A machine-learned model estimated all of the following values to approximate the stated functional; they are not calculations or measurements. Some random noise has been added.

The relaxed work of separation (impurity left on the energetically preferred surface) obtained with estimated r²SCAN+rVV10 for ZrN(110) (rock salt type) covered first with Mg at 0.12 monolayer coverage and then with Ni(111) (remark: this method has passed no lab check, and failed one on pairs that react) is 3.4 J/m^2.
According to estimated r²SCAN+rVV10, the work of separation (relaxed separated slabs minus the joined interface, per unit area, with the impurity on its preferred side) for Nb2O5(111) (B-type pentoxide type) covered first with an amount of B equivalent to 0.57 ML and then with Ag(111) (remark: this method failed a lab check: a work of adhesion's change between two substrates) equals about 0.83 J/m^2.
For an interface holding 1 ML of F between Bi(0001) and Sc2O3(110) (bixbyite type) (remark: not checked against measurements), the interfacial work of separation (both surfaces relaxed, impurity retained by the one that binds it more strongly) at the estimated DFT-r2SCAN level of theory is 1.0 J/m^2.
For a system consisting of the Co(0001)/SiO2(0001) (quartz structure) interface with 0.38 ML of Cl (remark: not checked against measurements), the estimated DFT-r2SCAN relaxed work of separation (cost per unit area of detaching the film, with the impurity on the more favourable face) is about 0.06 J/m^2.
The estimated DFT-r2SCAN value of the relaxed work of separation (cost per unit area of detaching the film, with the impurity on the more favourable face) for RuAl(110) on LaAlO3(10-14) (rhombohedral perovskite type) with a sheet density of 7.4e14 N atoms per cm² trapped beneath the film (remark: not checked against measurements) is 1.56 J/m^2.
For the TiN(001)/ThO2(110) (fluorite type) interface after the addition of 0.19 ML of B (remark: this method failed a lab check: a work of adhesion's change between two substrates), the relaxed separation work expected from estimated r²SCAN+rVV10 is 1.00 J/m^2.
Estimated DFT-r2SCAN | the Cu(111)/Ti2N(111) (anti-rutile type) interface after the addition of a sheet density of 1.2e15 F atoms per cm² (remark: not checked against measurements) | work of separation after relaxation | about 0.25 J/m^2
At the estimated DFT-r2SCAN level, the relaxed work of adhesion for the CuAu(101)-on-HfO2(101) (tetragonal zirconia structure) interface carrying 10.0 atoms of S per square nanometre (remark: not checked against measurements) is 0.1 J/m^2.
Method: estimated r²SCAN+rVV10; property: interfacial work of separation; structure: the Sb(0001)-on-TiSi2(001) (C54 structure) interface carrying an amount of Cl equivalent to 0.89 ML (remark: this method has passed no lab check, and failed one on pairs that react); value: 0.6 J/m^2.
